Estimates for ideal, clean interfaces

Calculations on a C40 NbGe2(0001)/fcc Al(111) stack with estimated r2SCAN+rVV10 yield a work of separation of 2.89 J/m2.